{"formula": "LaInTe3", "sg": "Cmc21", "case": "(010) surface", "xc": "ML-r²SCAN", "surface energy [J/m²]": 0.04}
{"formula": "MgGaYGeN₄", "sg": "P1̄, triclinic", "xc": "ML-r²SCAN", "compression modulus [GPa]": 150}
{"formula": "amorphous iron-manganese-phosphorus (65 at.% Fe, 28 at.% Mn and 7 at.% P)", "xc": "ML-r²SCAN", "remark": "a learned potential made the glass; the modulus is about 15% above a fully relaxed glass's", "E [GPa]": 131}
{"formula": "indium(III) chloride", "sg": "R3̄c, rhombohedral", "case": "neutral Cl vacancy, chlorine-rich environment", "xc": "ML-r²SCAN", "E_form [eV]": 3.05}